According to ML-r²SCAN with HSE06 band edges, O on N's site in MgSnN2 (Pna21) (remark: further charges may be stable) has a transition level above valence band (+1/0) of 2.29 eV.
According to ML-DD-RSH-CAM, Te vacancy in La2MgTe4 (Fd-3m) (remark: further charges may be stable) has a transition level above valence band (+1/0) of 1.74 eV.
According to ML-r²SCAN with HSE06 band edges, V on Mg's site in MgSiAs2 (I-42d) (remark: further charges may be stable) has a transition level above valence band (+1/0) of 0.69 eV.
At the ML-DD-RSH-CAM level, Tm at the Zn position in ZnPdF6 (R-3) (remark: further charges may be stable; 4f levels left out) shows a transition level above valence band (+1/0) of 4.16 eV.
According to ML-r²SCAN with HSE06 band edges, Ba vacancy in Cs7Ba2Ca4H20 (P-1) (remark: further charges may be stable) has a transition level above valence band (+1/0) of 0.91 eV.
According to ML-hybrid DFT (HSE06), O at the Sn position in ZnIn2SnSb4 (I-4) (remark: further charges may be stable) has a transition level above valence band (+1/0) of 0.10 eV.
At the ML-r²SCAN with HSE06 band edges level, a H interstitial defect in CaTiN2 (P4/nmm) (remark: further charges may be stable) shows a transition level above valence band (+1/0) of 1.95 eV.
According to ML-r²SCAN with HSE06 band edges, La on Pd's site in Rb2Sn3GePdO11 (P2/m) (remark: further charges may be stable) has a transition level above valence band (+1/0) of 0.70 eV.
At the ML-hybrid DFT (HSE06) level, the Ba self-interstitial in BaMg2P2 (P-3m1) (remark: further charges may be stable) shows a transition level above valence band (+1/0) of 1.79 eV.
According to ML-hybrid DFT (HSE06), a Li vacancy in Li2AcBS4 (I-42m) (remark: further charges may be stable) has a transition level above valence band (+1/0) of 0.27 eV.
According to ML-DD-RSH-CAM, interstitial K in K4ZrO4 (P-1) (remark: further charges may be stable) has a transition level above valence band (+1/0) of 6.64 eV.
According to ML-r²SCAN with HSE06 band edges, the O self-interstitial in CaSO4 (Pnma) (remark: further charges may be stable) has a transition level above valence band (+1/0) of 1.49 eV.
According to ML-DD-RSH-CAM, Al vacancy in SrAlSiO4F (C2/c) (remark: further charges may be stable) has a transition level above valence band (+1/0) of 1.92 eV.
According to ML-r²SCAN with HSE06 band edges, Al at the B position in Sr7Hf(BO3)6 (R-3) (remark: further charges may be stable) has a transition level above valence band (+1/0) of 0.82 eV.
According to ML-hybrid DFT (HSE06), the Zn self-interstitial in MgZn3O4 (Pm-3m) (remark: further charges may be stable) has a transition level above valence band (+1/0) of 2.93 eV.
At the ML-hybrid DFT (HSE06) level, Sb at the Sn position in CdSnF6 (R-3) (remark: further charges may be stable) shows a transition level above valence band (+1/0) of 5.34 eV.